Surrogate-model predictions for real and hypothetical materials (not first-principles results).

ML-r2SCAN gives the (Zr_Sr + Sr_Zr) defect complex in SrZrO₃ [I4/mcm] (charge: 0) an E_f (close antisite pair) of 3.89 eV.
ML-r2SCAN gives the (Np_Te + Te_Np) defect complex in NaTlNpTe₃ [P2₁/m] (charge: 0) an E_f (close antisite pair) of 4.55 eV.
ML-r2SCAN gives the (Ga_Ge + Ge_Ga) defect complex in Ba₅Mg₅Ga₁₀Ge₂ [P2/c] (charge: 0) an E_f (close antisite pair) of 0.12 eV.
ML-r2SCAN gives the (C_N + N_C) defect complex in La₂(CN₂)₃ [R3̄c] (charge: 0) an E_f (close antisite pair) of 2.64 eV.